Estimates, from a fitted model

Each compound, then its ML-estimated band gap [eV]
EuZn3Fe4O12 is 1.00
KInO0.1Te1.9 is 1.70
B0.7Ga0.3N is 5.32
dysprosium cadmium bismuth sulfide Dy3CdBiS7 is 1.85
tetragonal Yb0.34Lu0.66PO4 (I41/amd) is 4.61
Mn2H8C9N11 is 4.64
strontium lithium oxide Sr2LiO2 is 2.57
thallium iron sulfide TlFe5S8 is 0.65
GaSb2ClO4 is 3.20
sodium dysprosium selenide NaDySe2 is 3.04
CdSb0.94As0.06 is 0.46
aluminum gallium copper selenide Al0.02Ga5.483Cu0.892Se7.605 is 1.92
GdCrCl6 is 2.97
zinc strontium cadmium telluride ZnSr0.3Cd2.7Te4 is 1.70
S0.98O0.02 is 2.74
Fe3BeTe3Bi2Se4 is 0.41
trigonal Zr0.99Sn0.01S1.51Se0.49 (P-3m1) is 1.55
praseodymium molybdenum oxide PrMoO3 is 1.30
CsC2N3 (cesium dicyanamide) is 5.47
calcium manganese nickel oxide Ca3Mn0.9Ni1.1O6 is 2.10
Ca3O6S0.2W0.8 is 3.69
NiH2O1.25S0.75 is 2.49
Ta3SBr6.3Cl0.7 is 1.06
KCdAsS3 is 2.50